Output of a DFT surrogate for materials that may not exist (not calculations)

a stack with a mixed oxide of indium (50%) and vanadium (50%) between amorphous SiO₂ and amorphous HfO₂ at a coverage of 10.9×10¹⁴ cations/cm² was studied in ML-DFT (r2SCAN) (remark: a learned potential made the glass; this method failed a lab check; the HfO2 is largely crystalline), where its threshold voltage shift equals -0.144 V.
the a-SiO₂/scandium oxide/a-HfO₂ heterostructure with an interlayer cation sheet density of 10.9×10¹⁴ cm⁻² was studied in ML-DFT (r2SCAN) (remark: a learned potential made the glass; this method failed a lab check; the HfO2 is largely crystalline), where its threshold voltage shift equals -0.118 V.